cubic perovskite rubidium calcium hydride; ML-r2SCANh; E$_{form}$ -0.49 eV per atom
amorphous B52Nb26Ge22 oxide; ML-r2SCAN+rVV10 (remark: a learned potential made the glass); formation energy per atom -2.42 eV per atom
Ru in P63/mmc, dilute S solute; ML-r²SCAN; heat of solution with respect to the pure elemental solute 1.65 eV
crystalline W$_3$TiN$_4$/amorphous ZrO$_2$ gate stack, with 4.5 O/nm² at the interface; ML-r²SCAN (remark: a learned potential made the glass); unrelaxed interfacial separation energy per unit area 4.60 J/m^2
Hf$_3$Zr$_2$W$_{21}$N$_7$ in P-3m1; ML-HSE; estimated band gap E$_g$ 0.00 eV
crystalline Os/amorphous ZrO$_2$ gate stack; ML-r²SCAN (remark: a learned potential made the glass); unrelaxed interfacial separation energy per unit area 1.74 J/m^2
K$_4$(H$_2$P$_2$O$_7$)$_2$·H$_2$O in C2/c; ML-r²SCAN; estimated band gap E$_g$ 6.05 eV
Rh$_5$Pt (021) surface in Cmmm; ML-r²SCAN; vacuum work function 4.78 eV
Sc8Mn2Te3S3 in P31m; ML-r²SCAN; E$_{form}$ -1.28 eV per atom
Sc3Al2V3Zn5Fe5 in R-3m; ML-r²SCAN; E$_{form}$ -0.17 eV per atom
CsBiMgBr6 in P312; ML-r2SCAN+rVV10; hole mass 11.2 m0
Ca$_2$Cu$_2$Si$_3$ in Cmcm, neutral vacancy on the Cu sublattice ($\mathrm{V_{Cu}}$), Cu-rich chemical potentials; ML-r²SCAN; formation energy 1.17 eV
melt-quenched amorphous Sb$_{0.55}$Se$_{0.28}$S$_{0.17}$; ML-r2SCAN+rVV10 (remark: a learned potential made the glass); Young's modulus 23.2 GPa
Li2BeB2O5 in C2/c, (110) surface, from the bulk band edges; ML-r²SCAN; ionization energy 6.98 eV
Au(001) on an orthorhombic perovskite-structured LaInO$_3$(100) substrate; ML-r2SCAN+rVV10 (remark: this method failed a lab check); W$_{sep}$ 1.07 J/m^2
SnZnSe$_4$ bilayer; ML-r2SCAN+rVV10 (remark: this method failed a lab check); work of separation W$_{sep}$ 0.313 J/m^2